Estimates, from a fitted model

Columns: ML-estimated characteristic Debye temperature [kelvins]; ML-estimated coefficient of linear thermal expansion [10⁻⁶/K]; ML-estimated volume per atom V₀ [Å³/atom]; ML-estimated rigidity [GPa]
Ge2Os | 380 9.3 15.5 100
SrCo0.85Ni0.15Si | 280 14.3 22 29.9
TiRu2P | 440 8.8 13.2 118
Mn2SnC | 350 14.3 13.2 56
Sn0.31In0.69Te | 170 19.7 31 16.7
TiS1.8O0.2 | 340 16.7 18.6 30.4
Os0.8Nb0.2 | 390 6.0 14.7 192
Ni4Sb8.18Sn3.82 (No. 204) | 240 13.8 23 40.1
LuAgPd4 | 260 12.1 16.6 53
SmIr2Sb (No. 225) | 210 9.8 19.2 50.1
NdMnGeO5 | 450 7.7 12.3 60
NaSc0.97Mg0.03Si | 400 18.9 22 29.3
Ba2NaWO6 | 340 15.7 14.7 47.9
MnNi10As3 | 320 13.9 12.0 58
Ga(BSn)6 | 390 8.7 16.7 65
Ba0.92Ni4Sb3Ge9 | 320 13.1 18.8 49.9